Estimated by a model fitted to DFT

cubic CoAl(110)/tetragonal Sr2TiO4(001) was studied in ML-r2SCAN+rVV10 (remark: this method failed a lab check: work of separation), where its work of separation equals 0.9 J/m². Within ML-r2SCAN+rVV10, trigonal Li2CeP2(0001)/rhombohedral MgPSe3(0001) is found to have a work of separation of 0.35 J/m². hexagonal VB2(10-11)/orthorhombic HfTe5(010) was studied in ML-r2SCAN+rVV10, where its work of separation equals 0.65 J/m². Within ML-r2SCAN+rVV10, kesterite Cu2ZnSnS4(100)/tetragonal BaO2(001) is found to have a work of separation of 0.35 J/m². Within ML-r2SCAN+rVV10, body-centered tetragonal In(101)/rhombohedral Ga3PO7(11-20) (remark: this method failed a lab check: work of separation) is found to have a work of separation of 1.58 J/m². Within ML-r2SCAN+rVV10, fcc Rh(100)/bcc W(110) is found to have a work of separation of 6.57 J/m². fcc Rh(100)/tetragonal WO3(001) was studied in ML-r2SCAN+rVV10 (remark: this method failed a lab check: work of separation), where its work of separation equals 1.09 J/m². Within ML-r2SCAN+rVV10, hexagonal NbN(10-10)/tetragonal PtS(110) (remark: this method failed a lab check: work of separation) is found to have a work of separation of 1.34 J/m². chalcopyrite AgGaTe2(110)/TiO2(100) (P42/mnm) was studied in ML-r2SCAN+rVV10, where its work of separation equals 0.48 J/m². Within ML-r2SCAN+rVV10, P63/mmc Ti3SiC2(0001) on P63/mmc Pt2B(0001) is found to have a work of separation of 6.22 J/m². Within ML-r2SCAN+rVV10, hexagonal Ti2InN(0001)/cubic LaNi2(111) is found to have a work of separation of 3.07 J/m². Within ML-r2SCAN+rVV10, L12 VIr3(111)/wolframite InNbO4(010) (remark: this method failed a lab check: work of separation) is found to have a work of separation of 1.93 J/m². Pm-3m VRh3(100) on Fdd2 Sr3P4(110) was studied in ML-r2SCAN+rVV10 (remark: this method failed a lab check: work of separation), where its work of separation equals 2.64 J/m². P63/mmc Hf(10-10) on Fm-3m Cu(111) was studied in ML-r2SCAN+rVV10, where its work of separation equals 3.7 J/m². Pnma TiSi(110) on Pbca HfO2(010) was studied in ML-r2SCAN+rVV10 (remark: this method failed a lab check: work of separation), where its work of separation equals 1.98 J/m². hexagonal LiPd(0001)/rhombohedral SbI3(0001) was studied in ML-r2SCAN+rVV10 (remark: this method failed a lab check: work of separation), where its work of separation equals 1.62 J/m². Pm-3m YPd3(100) on Fm-3m NaF(100) was studied in ML-r2SCAN+rVV10 (remark: this method failed a lab check: work of separation), where its work of separation equals 0.62 J/m². Within ML-r2SCAN+rVV10, rhombohedral Ni3C(10-14)/cubic ZrIr3(110) is found to have a work of separation of 4.59 J/m². the Zr(0001)/Sr-ended SrMoO3(001) (cubic perovskite structure) interface was studied in ML-r2SCAN+rVV10 (remark: this method has passed no lab check, and failed one on pairs that react), where its work of separation equals 1.94 J/m². hexagonal Zr5Al3C(0001)/α-Ti3AlC2(0001) was studied in ML-r2SCAN+rVV10, where its work of separation equals 3.89 J/m². Within ML-r2SCAN+rVV10, cubic RbH(100)/trigonal SrMg2N2(0001) is found to have a work of separation of 0.4 J/m². P-3m1 Ti2O(0001) on Pnma Nb2C(201) was studied in ML-r2SCAN+rVV10, where its work of separation equals 4.63 J/m². cubic CoSi2(110)/rock-salt MgO(100) was studied in ML-r2SCAN+rVV10 (remark: this method failed a lab check: work of separation), where its work of separation equals 0.63 J/m². Within ML-r2SCAN+rVV10, the Ru(0001)/Ta2Si(101) (CuAl2 structure) interface (remark: this method has passed no lab check, and failed one on pairs that react) is found to have a work of separation of 5.14 J/m². cubic LaSe(100)/rock-salt PaN(100) was studied in ML-r2SCAN+rVV10, where its work of separation equals 1.29 J/m². Within ML-r2SCAN+rVV10, Fm-3m Co2MnGa(110) on R3c BiFeO3(11-20) (remark: this method failed a lab check: work of separation) is found to have a work of separation of 2.14 J/m². orthorhombic BaZnOS(110)/cubic Li2S(111) was studied in ML-r2SCAN+rVV10, where its work of separation equals 0.97 J/m². fcc Au(100)/cubic ScAuSn(100) was studied in ML-r2SCAN+rVV10 (remark: this method failed a lab check: work of separation), where its work of separation equals 2.46 J/m². Cmcm BaPd(010) on F-43m InP(110) was studied in ML-r2SCAN+rVV10 (remark: this method failed a lab check: work of separation), where its work of separation equals 1.13 J/m². the Rh(111)/V-ended VB2(0001) (aluminium diboride structure) interface was studied in ML-r2SCAN+rVV10 (remark: this method has passed no lab check, and failed one on pairs that react), where its work of separation equals 6.19 J/m². Within ML-r2SCAN+rVV10, B2 TiRe(100)/hexagonal LaGa2(0001) is found to have a work of separation of 4 J/m². cubic CoSi(110)/cubic Ir(100) was studied in ML-r2SCAN+rVV10, where its work of separation equals 4.65 J/m².